Estimated by a model fitted to DFT

formula  method  remark  result
Yb(100) (Fm-3m) covered by Gd2BiO2(001) (I4/mmm)  ML-predicted r2SCAN+rVV10  -  work of interfacial separation 2.54 J/m2
I4/mcm Nb5Si3(110) on Pm-3m ThRh3(110)  ML-predicted r2SCAN+rVV10  -  work of interfacial separation 5.01 J/m2
P-3m1 ThCu2P2(0001) on I4/mcm KN3(100)  ML-predicted r2SCAN+rVV10  -  work of interfacial separation 0.5 J/m2
BaS3(100) (P-42_1m) covered by Pb2OClF(111) (Cmme)  ML-predicted r2SCAN+rVV10  -  work of interfacial separation 0.62 J/m2
R-3m RbNdS2(10-14) on Pnma Ca2SiO4(010)  ML-predicted r2SCAN+rVV10  -  work of interfacial separation 0.86 J/m2
Pm-3m YZn(111) on Fd-3m LaPt2(111)  ML-predicted r2SCAN+rVV10  -  work of interfacial separation 2.68 J/m2
NiSb2(010) (Pnnm) covered by ZrAl3(001) (I4/mmm)  ML-predicted r2SCAN+rVV10  -  work of interfacial separation 2.07 J/m2
SrSe(100) (Fm-3m) covered by BN(0001) (P6_3/mmc)  ML-predicted r2SCAN+rVV10  -  work of interfacial separation 0.31 J/m2
GaAs(110) (F-43m) covered by ScGe2(010) (Cmcm)  ML-predicted r2SCAN+rVV10  this method failed a lab check: work of separation  work of interfacial separation 1.46 J/m2
Be(0001) on a Si-terminated A15-structured V3Si(111) substrate  ML-predicted r2SCAN+rVV10  this method has passed no lab check, and failed one on pairs that react  work of separation (WoS) 3.32 J/m2
TiN(100) (Fm-3m) covered by TbAs(100) (Fm-3m)  ML-predicted r2SCAN+rVV10  -  work of interfacial separation 1.17 J/m2
LaSe(100) (Fm-3m) covered by TiB2(10-12) (P6/mmm)  ML-predicted r2SCAN+rVV10  -  work of interfacial separation 2.15 J/m2
NbN(10-10) (P-6m2) covered by PtCoO2(0001) (R-3m)  ML-predicted r2SCAN+rVV10  -  work of interfacial separation 4.39 J/m2
TaO2(110) (P4_2/mnm) covered by ZrGe(001) (Pnma)  ML-predicted r2SCAN+rVV10  -  work of interfacial separation 1.9 J/m2
Pnma Pt2Ge3(100) on Cmcm HfTe5(010)  ML-predicted r2SCAN+rVV10  -  work of interfacial separation 0.77 J/m2
P63/mmc Mg(10-11) on I41/amd YSi2(103)  ML-predicted r2SCAN+rVV10  -  work of interfacial separation 1.43 J/m2
CoSi(100) (P2_13) covered by NdZn(111) (Pm-3m)  ML-predicted r2SCAN+rVV10  -  work of interfacial separation 2.93 J/m2
RbI(110) (Fm-3m) covered by W(100) (Im-3m)  ML-predicted r2SCAN+rVV10  this method failed a lab check: work of separation  work of interfacial separation 0.65 J/m2
P6/mmm ScB2(10-11) on P63/mmc V2AlC(0001)  ML-predicted r2SCAN+rVV10  -  work of interfacial separation 4.14 J/m2
Bi12GeO20(100) (I23) covered by Nb3Al2C(100) (P4_132)  ML-predicted r2SCAN+rVV10  this method failed a lab check: work of separation  work of interfacial separation 2.36 J/m2
Fe2B(001) (I4/mcm) covered by W(100) (Im-3m)  ML-predicted r2SCAN+rVV10  -  work of interfacial separation 5.57 J/m2
PtAl(110) (P2_13) covered by Ca(111) (Fm-3m)  ML-predicted r2SCAN+rVV10  -  work of interfacial separation 2.77 J/m2
Si(110) (Fd-3m) covered by PbSe(110) (Fm-3m)  ML-predicted r2SCAN+rVV10  -  work of interfacial separation 1.23 J/m2
NaF(100) (Fm-3m) covered by MgO2H2(0001) (P-3m1)  ML-predicted r2SCAN+rVV10  -  work of interfacial separation 0.4 J/m2